Surrogate-model predictions

We ran estimated r2SCAN+rVV10 on I4/mcm Cr₅B₃(112) on an I4₁/a CaZnF₄(101) substrate (remark: this method failed a lab check: work of separation) and found that its work of separation (WoS) is 1.86 J/m².
When the barium(110)/rhombohedral oxyfluoride-type yttrium oxyfluoride (0001) interface is calculated with estimated r2SCAN+rVV10 (remark: this method failed a lab check: a work of adhesion's change between two substrates), the interfacial cleavage energy is 0.53 J/m².
We ran estimated r2SCAN+rVV10 on Immm K2PtS2(011) on R-3m CaCN2(11-20) and found that its work of separation (WoS) is 0.8 J/m².
We ran estimated r2SCAN+rVV10 on Cmcm YGe(010) on a P6₃/mmc ruthenium(0001) substrate and found that its work of separation (WoS) is 3.52 J/m².